monoclinic LiHf3Ta3TiSb8 (Cm) / ML-r²SCAN / shear modulus 56 GPa
triclinic Cs3SmGd2S6O24 (P-1) / ML-r²SCAN / shear modulus 20.1 GPa
orthorhombic Cu3AlAs2 (Aem2) / ML-r2SCAN+rVV10 / shear modulus 35.0 GPa
NbV2WMo5 (P-6) / ML-r²SCAN / shear modulus 101 GPa
tetragonal Cd2RuO4 (I4/mmm) / ML-r²SCAN / shear modulus 60 GPa
orthorhombic MgAl3Si6 (Pmma) / ML-r²SCAN / shear modulus 45.9 GPa
tetragonal NiGe4 (I4/mmm) / ML-r²SCAN / shear modulus 42.8 GPa
tetragonal Ba2Ge4Sb5As3 (P42mc) / ML-r²SCAN / shear modulus 22.3 GPa
Zr4Al3Co3Pd7Au3 (P-6m2) / ML-r²SCAN / shear modulus 61 GPa
orthorhombic Ca2CeSe4 (Pbam) / ML-r²SCAN / shear modulus 23.4 GPa
triclinic CaPb3Ga4 (P-1) / ML-r²SCAN / shear modulus 13.6 GPa
TbPd2Si (Pnma) / ML-r²SCAN / shear modulus 51 GPa
triclinic Rb3Ac9AlGe3Te9S (P-1) / ML-r2SCAN+rVV10 / shear modulus 19.1 GPa
orthorhombic CaGaTeO6 (Cmm2) / ML-r²SCAN / shear modulus 50 GPa
MgAl4As2S4 (I-42d) / ML-r2SCAN+rVV10 / shear modulus 29.4 GPa
Lu2Sb2TeS5 (P-1) / ML-r2SCAN+rVV10 / shear modulus 18.4 GPa